None of the values below was calculated or measured; each is a machine-learned estimate of what the named method would yield. Some random noise has been added.

For the interface between Ta(110) and In2O3(110) (bixbyite structure) containing 4.1 atoms of H per square nanometre (remark: not checked against measurements), the relaxed interfacial work of separation expected from surrogate r2SCAN is 2.7 J/m².
The binding energy (cost of moving the two defects far apart, all species neutral) for the first-neighbour pair formed by a single S interstitial and Fe substituting for Si in hafnon, HfSiO4, according to surrogate HSE06, is about 2.99 eV.
This section concerns Ag at an interstitial site at the amorphous Al2Si2O7/Ge(001) interface (remark: an idealized interface; a learned potential made the glass), whose segregation energy (dopant energy at the best interface site minus that inside the semiconductor) in surrogate r2SCAN is -2.2 eV.
The value we adopt for the surrogate r2SCAN energy of segregation (dopant at the optimal interface site minus dopant in the semiconductor) of an extra Pt atom between lattice sites located at the Si(111)/PtGa2 boundary (remark: an idealized interface) is -1.2 eV.
We consider rutile-type TiO2(110) coated with Ag(111), with Mg at 9.6 atoms per nm² at the boundary (remark: this method failed a lab check: a work of adhesion's change between two substrates), for which the surrogate r2SCAN+rVV10 interfacial work of separation is about 2.53 J/m2.
Density functional theory with surrogate HSE06 puts the pair binding energy for substitutional Br on the O site next to the Mo interstitial in Al2O3 (R-3c) (remark: all defects neutral) at -0.6 eV.
With surrogate HSE06, the pair binding energy (neutral charge states, negative if unbound) for the 1NN complex of substitutional C with the Sr_Ge substitutional defect in Ge is about 1.2 eV.
Going by surrogate r2SCAN, the dopant segregation energy (positive if the dopant prefers the semiconductor interior to every interface site) for Ga occupying one Ge site at the interface of Ni3Ge (Cu3Au type) on Ge(001) (remark: an idealized interface) should be -0.3 eV.
Modelling the Rh(001)/TiO2(110) (rutile structure) junction incorporating F at a dose of 2.6e14 cm^-2 (remark: this method failed a lab check: a work of adhesion's change between two substrates) with surrogate r2SCAN+rVV10, one finds that the work of adhesion (energy per area to part the interface into relaxed surfaces, leaving the impurity where the energy is lower) is 1.80 J/m².
